Surrogate-model predictions

At the estimated r²SCAN level, diffusion of interstitial O in 3C-silicon carbide (q = +2) shows a migration barrier of 3.25 eV.
At the ML-predicted r²SCAN level, Hf migration by the interstitial mechanism in CaF2 (space group Fm-3m) (fluorite-type, charge +4) shows a migration barrier of 3.06 eV.